Properties predicted by machine learning for known or invented materials (not calculations).

We ran ML-HSE06+SOC on Al0.75Ga0.25N/ZnO on GaN(10−10) (remark: this method failed a lab check) and found that its hole barrier from the first layer into the second is -0.46 eV.
When the GaSb/AlxGa1−xSb (x = 0.8125) heterojunction, strained to In0.9375Al0.0625As0.4375Sb0.5625 (001) is calculated with ML-HSE06+SOC (remark: this method failed a lab check), the hole barrier from the first layer into the second is 0.41 eV.
When the ZnS0.375Se0.3125Te0.3125/InxAl1−xAs (x = 0.0625) heterojunction, strained to Zn0.5Cd0.5Se (001) is calculated with ML-HSE06+SOC (remark: this method failed a lab check), the hole barrier from the first layer into the second is -0.12 eV.
We ran ML-HSE06+SOC on the GaAs1−xSbx (x = 0.875)/In0.75Ga0.25As0.75Sb0.25 heterojunction, strained to AlAs0.25Sb0.75 (001) (remark: this method failed a lab check) and found that its hole barrier from the first layer into the second is 0.29 eV.
We ran ML-HSE06+SOC on In0.9375Ga0.0625As/Zn0.75Cd0.25Se on InP(001) (remark: this method failed a lab check) and found that its hole barrier from the first layer into the second is 0.89 eV.
We ran ML-HSE06+SOC on GaAs0.9375P0.0625/In0.0625Al0.9375As0.3125P0.6875 on GaAs(001) (remark: this method failed a lab check) and found that its hole barrier from the first layer into the second is 0.74 eV.
When the InxGa1−xP (x = 0.9375)/AlAs1−xSbx (x = 0.0625) heterojunction, strained to GaP (001) is calculated with ML-HSE06+SOC (remark: this method failed a lab check), the hole barrier from the first layer into the second is 0.04 eV.
When In0.125Ga0.875As0.1875Sb0.8125/In0.1875Ga0.8125Sb on In0.375Al0.625As(001) is calculated with ML-HSE06+SOC (remark: this method failed a lab check), the hole barrier from the first layer into the second is -0.18 eV.
When In0.75Al0.25As0.375Sb0.625/InAs on InAs(001) is calculated with ML-HSE06+SOC (remark: this method failed a lab check), the hole barrier from the first layer into the second is 0.48 eV.
We ran ML-HSE06+SOC on the MgS1−xSex (x = 0.0625)/Al0.1875Ga0.8125As0.9375Sb0.0625 heterojunction, strained to Al0.25Ga0.75As (001) (remark: this method failed a lab check) and found that its hole barrier from the first layer into the second is -2.40 eV.
We ran ML-HSE06+SOC on the GaAs1−xSbx (x = 0.6875)/InxGa1−xAs (x = 0.3125) heterojunction, strained to InP (001) (remark: this method failed a lab check) and found that its hole barrier from the first layer into the second is 0.49 eV.
When the AlxGa1−xAs (x = 0.875)/In0.0625Al0.9375As0.125P0.875 heterojunction, strained to GaAs (001) is calculated with ML-HSE06+SOC (remark: this method failed a lab check), the hole barrier from the first layer into the second is 0.34 eV.
We ran ML-HSE06+SOC on the Hg0.3125Zn0.6875Se0.875Te0.125/InxAl1−xAs (x = 0.4375) heterojunction, strained to InP (001) (remark: this method failed a lab check) and found that its hole barrier from the first layer into the second is -0.15 eV.
We ran ML-HSE06+SOC on the MgS1−xSex (x = 0.9375)/AlAs1−xSbx (x = 0.625) heterojunction, strained to InAs (001) (remark: this method failed a lab check) and found that its hole barrier from the first layer into the second is -1.96 eV.
When the Cd0.25Mg0.75S0.4375Se0.5625/AlAs1−xSbx (x = 0.9375) heterojunction, strained to InP (001) is calculated with ML-HSE06+SOC (remark: this method failed a lab check), the hole barrier from the first layer into the second is -2.23 eV.
We ran ML-HSE06+SOC on the Al0.0625Ga0.9375As0.6875P0.3125/AlAs1−xPx (x = 0.0625) heterojunction, strained to GaAs0.375P0.625 (001) (remark: this method failed a lab check) and found that its hole barrier from the first layer into the second is 0.41 eV.
When In0.8125Al0.1875As/Zn0.75Mg0.25Se on InP(110) is calculated with ML-HSE06+SOC (remark: this method failed a lab check), the hole barrier from the first layer into the second is 1.11 eV.
We ran ML-HSE06+SOC on the InxAl1−xAs (x = 0.25)/In0.8125Al0.1875As0.3125Sb0.6875 heterojunction, strained to InP (001) (remark: this method failed a lab check) and found that its hole barrier from the first layer into the second is -1.10 eV.
When the AlP1−xSbx (x = 0.75)/InxGa1−xAs (x = 0.3125) heterojunction, strained to GaSb (001) is calculated with ML-HSE06+SOC (remark: this method failed a lab check), the hole barrier from the first layer into the second is -0.15 eV.
We ran ML-HSE06+SOC on InP/AlAs0.6875Sb0.3125 on GaAs(001) (remark: this method failed a lab check) and found that its hole barrier from the first layer into the second is -0.38 eV.
We ran ML-HSE06+SOC on AlSb/Al0.875Ga0.125As0.6875Sb0.3125 on InP(001) (remark: this method failed a lab check) and found that its hole barrier from the first layer into the second is 0.52 eV.
When the AlAs1−xPx (x = 0.0625)/In0.1875Ga0.8125As0.8125P0.1875 heterojunction, strained to GaAs (001) is calculated with ML-HSE06+SOC (remark: this method failed a lab check), the hole barrier from the first layer into the second is -0.58 eV.
When the In0.9375Al0.0625As0.875Sb0.125/InP1−xSbx (x = 0.3125) heterojunction, strained to AlSb (001) is calculated with ML-HSE06+SOC (remark: this method failed a lab check), the hole barrier from the first layer into the second is -0.03 eV.
When CdS/Hg0.625Zn0.375Se on CdS(001) is calculated with ML-HSE06+SOC (remark: this method failed a lab check), the hole barrier from the first layer into the second is -0.92 eV.
When the AlxGa1−xAs (x = 0.375)/Al0.5625Ga0.4375As0.4375Sb0.5625 heterojunction, strained to Si0.25Ge0.75 (001) is calculated with ML-HSE06+SOC (remark: this method failed a lab check), the hole barrier from the first layer into the second is -0.71 eV.
When the In0.875Al0.125As0.125P0.875/In0.3125Al0.0625Ga0.625P heterojunction, strained to AlAs0.6875Sb0.3125 (110) is calculated with ML-HSE06+SOC (remark: this method failed a lab check), the hole barrier from the first layer into the second is -0.11 eV.
When Ge/Si0.28125Ge0.71875 on Si0.75Ge0.25(001) is calculated with ML-HSE06+SOC (remark: this method failed a lab check), the hole barrier from the first layer into the second is 0.30 eV.
When the In0.125Al0.875As0.9375Sb0.0625/Si1−xGex (x = 0.40625) heterojunction, strained to GaAs (110) is calculated with ML-HSE06+SOC (remark: this method failed a lab check), the hole barrier from the first layer into the second is -0.47 eV.
When the InAs/AlxGa1−xSb (x = 0.875) heterojunction, strained to AlAs0.77Sb0.23 (110) is calculated with ML-HSE06+SOC (remark: this method failed a lab check), the hole barrier from the first layer into the second is -0.38 eV.
We ran ML-HSE06+SOC on the Zn0.25Mg0.75S0.4375Te0.5625/CdS1−xTex (x = 0.375) heterojunction, strained to InP (001) (remark: this method failed a lab check) and found that its hole barrier from the first layer into the second is -0.21 eV.
When In0.875Ga0.125As/In0.0625Al0.625Ga0.3125Sb on GaSb(001) is calculated with ML-HSE06+SOC (remark: this method failed a lab check), the hole barrier from the first layer into the second is -0.33 eV.
We ran ML-HSE06+SOC on In0.25Al0.75P/In0.5625Al0.4375As on GaP0.875Sb0.125(001) (remark: this method failed a lab check) and found that its hole barrier from the first layer into the second is -0.94 eV.